Learned estimates of DFT results for known or invented materials.

According to ML-DD-RSH-CAM, substitutional selenium on the antimony site in Sb3IrO6 (No. 148) (remark: further charges may be stable) has a (+/0) defect level above the top of the valence band of 1.8 eV.

At the ML-r2SCAN with HSE06 band edges level, substitutional fluorine on the oxygen site in scandium niobium oxide ScNbO4 (No. 30) (remark: further charges may be stable) shows a (+/0) defect level above the top of the valence band of 4.1 eV.

At the ML-DD-RSH-CAM level, substitutional aluminum on the magnesium site in Ra3SrMg2W2O12 (No. 160) (remark: further charges may be stable) shows a (+/0) defect level above the top of the valence band of 4.7 eV.

At the ML-r2SCAN with HSE06 band edges level, substitutional bromine on the oxygen site in TmMoO4F (No. 12) (remark: further charges may be stable; 4f levels left out) shows a (+/0) defect level above the top of the valence band of 3.6 eV.

According to ML-r2SCAN with HSE06 band edges, substitutional chlorine on the oxygen site in indium aluminum oxide InAlO3 (No. 194) (remark: further charges may be stable) has a (+/0) defect level above the top of the valence band of 4.0 eV.

At the ML-HSE06 level, substitutional niobium on the hafnium site in Hf2ON2 (No. 73) (remark: further charges may be stable) shows a (+/0) defect level above the top of the valence band of 2.5 eV.

According to ML-HSE06, an arsenic vacancy defect in Ga16Al16SbAs31 (No. 42) (remark: further charges may be stable) has a (+/0) defect level above the top of the valence band of 0.8 eV.

According to ML-r2SCAN with HSE06 band edges, a beryllium vacancy defect in lithium beryllium vanadium nitride LiBe4V3N8 (No. 81) (remark: further charges may be stable) has a (+/0) defect level above the top of the valence band of 0.9 eV.

At the ML-HSE06 level, interstitial magnesium in magnesium copper oxide MgCuO2 (No. 8) (remark: further charges may be stable) shows a (+/0) defect level above the top of the valence band of 2.3 eV.

According to ML-r2SCAN+rVV10 with HSE06 band edges, a hydrogen interstitial in barium antimonide Ba5Sb4 (No. 64) (remark: further charges may be stable) has a (+/0) defect level above the top of the valence band of 0.3 eV.

At the ML-r2SCAN with HSE06 band edges level, a hydrogen interstitial in chalcopyrite-type CuPN2 (remark: further charges may be stable) shows a (+/0) defect level above the top of the valence band of 2.0 eV.

At the ML-HSE06 level, substitutional oxygen on the nitrogen site in scandium aluminum nitride ScAl7N8 (No. 8) (remark: further charges may be stable) shows a (+/0) defect level above the top of the valence band of 4.4 eV.

According to ML-r2SCAN+rVV10 with HSE06 band edges, an arsenic vacancy defect in magnesium tin arsenide MgSnAs2 (No. 122) (remark: further charges may be stable) has a (+/0) defect level above the top of the valence band of 0.4 eV.

At the ML-HSE06 level, substitutional germanium on the indium site in CuIn3P2Te2 (No. 115) (remark: further charges may be stable) shows a (+/0) defect level above the top of the valence band of 0.8 eV.

At the ML-HSE06 level, substitutional carbon on the oxygen site in lutetium tantalum oxide LuTaO4 (No. 13) (remark: further charges may be stable) shows a (+/0) defect level above the top of the valence band of 3.0 eV.

At the ML-r2SCAN+rVV10 with HSE06 band edges level, interstitial carbon in C17H10N2O4 (No. 2) (remark: further charges may be stable) shows a (+/0) defect level above the top of the valence band of 1.1 eV.

According to ML-HSE06, F on Te's site in Rb2Te3 (Pnma) (remark: further charges may be stable) has a (+/0) defect level above the top of the valence band of 0.5 eV.

At the ML-r2SCAN with HSE06 band edges level, interstitial H in CuGaSeS (Cc) (remark: further charges may be stable) shows a (+/0) defect level above the top of the valence band of 1.1 eV.

According to ML-HSE06, a hydrogen interstitial in MgBe2As4P2 (No. 150) (remark: further charges may be stable) has a (+/0) defect level above the top of the valence band of 0.6 eV.

According to ML-DD-RSH-CAM, Cl on O's site in TiO2 (Pbcn) (remark: further charges may be stable) has a (+/0) defect level above the top of the valence band of 4.0 eV.

According to ML-r2SCAN+rVV10 with HSE06 band edges, substitutional calcium on the bismuth site in La3Au3Bi4 intermetallic (No. 220) (remark: further charges may be stable) has a (+/0) defect level above the top of the valence band of 0.2 eV.

According to ML-HSE06, substitutional chromium on the tin site in tin sulfide SnS2 (No. 164) (remark: further charges may be stable) has a (+/0) defect level above the top of the valence band of 0.2 eV.

At the ML-r2SCAN+rVV10 with HSE06 band edges level, S on Hg's site in MgHg2S3 (Imm2) (remark: further charges may be stable) shows a (+/0) defect level above the top of the valence band of 0.7 eV.

According to ML-r2SCAN with HSE06 band edges, substitutional gallium on the zinc site in cadmium zinc sulfide CdZnS2 (No. 26) (remark: further charges may be stable) has a (+/0) defect level above the top of the valence band of 2.6 eV.

According to ML-DD-RSH-CAM, interstitial selenium in zinc chromium zirconium selenide ZnCr2ZrSe6 (No. 26) (remark: further charges may be stable) has a (+/0) defect level above the top of the valence band of 0.3 eV.

According to ML-HSE06, substitutional fluorine on the oxygen site in lanthanum tantalum oxide LaTaO4 (No. 14) (remark: further charges may be stable) has a (+/0) defect level above the top of the valence band of 4.8 eV.

According to ML-r2SCAN with HSE06 band edges, substitutional oxygen on the phosphorus site in barium sodium lithium phosphide BaNaLi4P3 (No. 146) (remark: further charges may be stable) has a (+/0) defect level above the top of the valence band of 0.6 eV.

At the ML-DD-RSH-CAM level, substitutional phosphorus on the silicon site in Ca3SiO (No. 62) (remark: further charges may be stable) shows a (+/0) defect level above the top of the valence band of 0.6 eV.

At the ML-HSE06 level, substitutional nitrogen on the oxygen site in lanthanum vanadium oxide LaVO4 (No. 141) (remark: further charges may be stable) shows a (+/0) defect level above the top of the valence band of 1.4 eV.

According to ML-HSE06, substitutional calcium on the silver site in Ag3NSeO3 (No. 161) (remark: further charges may be stable) has a (+/0) defect level above the top of the valence band of 1.8 eV.

At the ML-HSE06 level, substitutional selenium on the germanium site in orthorhombic Ca2Ge (remark: further charges may be stable) shows a (+/0) defect level above the top of the valence band of 0.7 eV.

According to ML-r2SCAN with HSE06 band edges, substitutional indium on the zinc site in BaZn(BO3)F (No. 174) (remark: further charges may be stable) has a (+/0) defect level above the top of the valence band of 4.3 eV.